Ti2Tl2GeO9 (P21/c) by ML-r²SCAN → static dielectric constant 53.4
GaGeKO$_4$ (I-4) by ML-r²SCAN → static dielectric constant 6.48
HfMgO$_6$Y$_2$ (I-4) by ML-r2SCAN, with HSE06's ε∞ → static dielectric constant 24.9
rubidium bromide (Cmcm) by ML-r2SCAN and r2SCAN+rVV10 → static dielectric constant 5.11
CsHoSiSe4 (P212121) by ML-r2SCAN and r2SCAN+rVV10 → static dielectric constant 9.3
dicalcium pyrophosphate (Imma) by ML-r²SCAN → static dielectric constant 10.7
CdNb2O6 (C2/m) by ML-r²SCAN → static dielectric constant 19.3
Cd$_3$SnTe$_4$ (P-3m1) by ML-r2SCAN and r2SCAN+rVV10 → static dielectric constant 37.5